Surrogate-model predictions

Calculations on Li on Hf's site next to interstitial Ni in HfO2 (space group Pca21) with ML-predicted HSE (remark: shallow levels aren't counted) yield a (+/2+) CTL above the VBM of 0.8 eV.